ML estimates for possibly hypothetical materials (not calculations).

## AcLiOS in #129
ML-DFT-r2SCAN results
estimated least direct gap with spin-orbit coupling: 3.53 eV

## K2PtSeO2 in C2/m
ML-r2SCAN+rVV10 results
estimated least direct gap with spin-orbit coupling: 1.42 eV

## SrBaCs₈Sb₄ in #36
ML-r2SCAN+rVV10 results
estimated least direct gap with spin-orbit coupling: 1.03 eV

## CsYBi4O10 in P-1
ML-DFT-HSE06 results
estimated least direct gap with spin-orbit coupling: 2.27 eV

## NaSc(CO3)2 in C2/c
ML-DFT-r2SCAN results
estimated least direct gap with spin-orbit coupling: 4.49 eV

## SrGeTeSe in C2/c
ML-DFT-HSE06 results
estimated least direct gap with spin-orbit coupling: 1.58 eV

## Cs2Au2Se3 in C2/m
ML-r2SCAN+rVV10 results
estimated least direct gap with spin-orbit coupling: 1.50 eV

## RhCsF₄ in #15
ML-DFT-r2SCAN results
estimated least direct gap with spin-orbit coupling: 1.28 eV

## Tl₃Na₆Rb₂CsCl₁₂ in #23
ML-r2SCAN+rVV10 results
estimated least direct gap with spin-orbit coupling: 3.81 eV

## C13H9N2O3ReSe in P-1
ML-DFT-HSE06 results
estimated least direct gap with spin-orbit coupling: 2.48 eV

## Rb9BiP4S16 in P21212
ML-DFT-HSE06 results
estimated least direct gap with spin-orbit coupling: 2.55 eV

## TaNa₃Se₂S₂ in #42
ML-DFT-HSE06 results
estimated least direct gap with spin-orbit coupling: 2.94 eV

## Nb₃Ta₃Ca₃SrCO₂₁ in #31
ML-DFT-r2SCAN results
estimated least direct gap with spin-orbit coupling: 3.15 eV

## AgKRb₄Sb₂ in #187
ML-r2SCAN+rVV10 results
estimated least direct gap with spin-orbit coupling: 0.90 eV

## CaHgTe₂ in #122
ML-DFT-HSE06 results
estimated least direct gap with spin-orbit coupling: 1.68 eV

## FeZrH₆ in #166
ML-DFT-r2SCAN results
estimated least direct gap with spin-orbit coupling: 1.56 eV

## Sr₂LuClO₆ in #146
ML-DFT-HSE06 results
estimated least direct gap with spin-orbit coupling: 5.04 eV

## Ca7Hg4Ge21Se29S3 in Pm
ML-DFT-HSE06 results
estimated least direct gap with spin-orbit coupling: 1.09 eV

## BiCa₆Sb₂Cl₃ in #12
ML-r2SCAN+rVV10 results
estimated least direct gap with spin-orbit coupling: 1.24 eV

## Fr2KInBr3Cl3 in Fm-3m
ML-r2SCAN+rVV10 results
estimated least direct gap with spin-orbit coupling: 3.47 eV

## AlYSe₃ in #1
ML-DFT-HSE06 results
estimated least direct gap with spin-orbit coupling: 2.57 eV

## In₃Tl₂CsAt₆ in #12
ML-r2SCAN+rVV10 results
estimated least direct gap with spin-orbit coupling: 1.09 eV

## C₆H₁₄Cl₄N₄ in #58
ML-DFT-HSE06 results
estimated least direct gap with spin-orbit coupling: 4.88 eV

## AgZnKSe₂ in #67
ML-DFT-HSE06 results
estimated least direct gap with spin-orbit coupling: 2.50 eV

## WMo₂Cs₆Se₆O₆ in #31
ML-DFT-HSE06 results
estimated least direct gap with spin-orbit coupling: 2.63 eV

## GaCu₂BSe₄ in #82
ML-r2SCAN+rVV10 results
estimated least direct gap with spin-orbit coupling: 1.29 eV

## Ga₂BaSb₂O₇ in #5
ML-r2SCAN+rVV10 results
estimated least direct gap with spin-orbit coupling: 3.80 eV

## Mg6HgB2AsSe8 in R3m
ML-DFT-HSE06 results
estimated least direct gap with spin-orbit coupling: 1.00 eV

## W₂ScYN₆ in #15
ML-DFT-r2SCAN results
estimated least direct gap with spin-orbit coupling: 2.39 eV

## Fr2CsTl2Br6Cl3 in P-1
ML-r2SCAN+rVV10 results
estimated least direct gap with spin-orbit coupling: 1.99 eV

## Ca2HgO2Cl2 in C2/m
ML-DFT-r2SCAN results
estimated least direct gap with spin-orbit coupling: 4.04 eV

## Bi₃Ra₅F in #140
ML-DFT-HSE06 results
estimated least direct gap with spin-orbit coupling: 0.27 eV